Estimated by a model fitted to DFT

Pm-3m MgPd(111) on R-3c Ni3C(01-12) by ML-r2SCAN+rVV10 => work of interfacial separation 3.1 J m-2
Im-3m Ta(110) on R-3 ZnGeO3(0001) by ML-r2SCAN+rVV10 (remark: this method failed a lab check: work of separation) => work of interfacial separation 1.6 J m-2
BiOBr(001)/La2SiO5(10-1) by ML-r2SCAN+rVV10 => work of interfacial separation 0.3 J m-2
YbPd(110)/MgSe2(110) by ML-r2SCAN+rVV10 (remark: this method failed a lab check: work of separation) => work of interfacial separation 2.7 J m-2
Sr(001) on HfO2(001) (baddeleyite structure) by ML-r2SCAN+rVV10 (remark: this method failed a lab check: a work of adhesion's change between two substrates) => work of separation (WoS) 1.4 J m-2
Pm-3n Nb3Ge(100) on P63mc Ru7B3(10-10) by ML-r2SCAN+rVV10 => work of interfacial separation 5.3 J m-2
CuGaS2(101)/CaPtF6(01-12) by ML-r2SCAN+rVV10 => work of interfacial separation 0.6 J m-2
YCu5(0001)/SrHg(111) by ML-r2SCAN+rVV10 => work of interfacial separation 2 J m-2
Sr(10-10)/LiTl(110) by ML-r2SCAN+rVV10 => work of interfacial separation 1.1 J m-2
tetragonal HfO2(001)/Ge2Sb2Te5(0001) by ML-r2SCAN+rVV10 => work of interfacial separation 0.4 J m-2
YNi2(100)/Ni3B(011) by ML-r2SCAN+rVV10 => work of interfacial separation 3.7 J m-2
Nb(110)/Te2O5(100) by ML-r2SCAN+rVV10 (remark: this method failed a lab check: work of separation) => work of interfacial separation 4.5 J m-2
LuPd(100)/MgBr2(0001) by ML-r2SCAN+rVV10 (remark: this method failed a lab check: work of separation) => work of interfacial separation 0.3 J m-2
BaAu2P4(001)/MgF2(100) by ML-r2SCAN+rVV10 => work of interfacial separation 0.3 J m-2
ZnO(11−20) (wurtzite structure) covered by Al3Sc(111) by ML-r2SCAN+rVV10 (remark: this method failed a lab check: a work of adhesion's change between two substrates) => work of separation (WoS) 2 J m-2
SrNb4O6(001)/Ta2C(01-11) by ML-r2SCAN+rVV10 => work of interfacial separation 2 J m-2
P42/mnm V8N(110) on Amm2 BaTiO3(100) by ML-r2SCAN+rVV10 (remark: this method failed a lab check: work of separation) => work of interfacial separation 3 J m-2
Mo(110)/GeSe(100) by ML-r2SCAN+rVV10 (remark: this method failed a lab check: work of separation) => work of interfacial separation 2.2 J m-2
P63/mmc Na3As(0001) on P-6m2 GaSe(0001) by ML-r2SCAN+rVV10 => work of interfacial separation 0.3 J m-2
SrSn(111)/BaNbO3(100) by ML-r2SCAN+rVV10 => work of interfacial separation 1.3 J m-2
ScB2(10-11)/RbIO3(11-20) by ML-r2SCAN+rVV10 (remark: this method failed a lab check: work of separation) => work of interfacial separation 3.6 J m-2
Sb2TeSe2(0001)/GaGeTe(0001) by ML-r2SCAN+rVV10 => work of interfacial separation 0.3 J m-2
TaN(11-20) [P-62m]/SrGa4O7(100) by ML-r2SCAN+rVV10 (remark: this method failed a lab check: work of separation) => work of interfacial separation 1.9 J m-2
Ag(110)/ZrTe2(0001) by ML-r2SCAN+rVV10 => work of interfacial separation 0.9 J m-2
I4/mcm Pt3Ge(101) on R-3 ZnSnF6(01-12) by ML-r2SCAN+rVV10 (remark: this method failed a lab check: work of separation) => work of interfacial separation 0.5 J m-2
α-W(100)/MoB(001) by ML-r2SCAN+rVV10 => work of interfacial separation 6.3 J m-2
Ti4O5(001)/BAs(100) by ML-r2SCAN+rVV10 (remark: this method failed a lab check: work of separation) => work of interfacial separation 2.2 J m-2
ScSb(100)/SrTl(110) by ML-r2SCAN+rVV10 => work of interfacial separation 1.1 J m-2
TlSbTe2(10-14)/GaSe(0001) [P63/mmc] by ML-r2SCAN+rVV10 => work of interfacial separation 0.3 J m-2
CaTiO3(001) (orthorhombic perovskite structure) covered by Ba(110) by ML-r2SCAN+rVV10 (remark: this method failed a lab check: a work of adhesion's change between two substrates) => work of separation (WoS) 1.1 J m-2
Pm-3m YbPd(110) on P42/mnm MgSb2O6(101) by ML-r2SCAN+rVV10 (remark: this method failed a lab check: work of separation) => work of interfacial separation 2.9 J m-2
MgWO4(010) (wolframite structure) covered by Zr(0001) by ML-r2SCAN+rVV10 (remark: this method failed a lab check: a work of adhesion's change between two substrates) => work of separation (WoS) 2.3 J m-2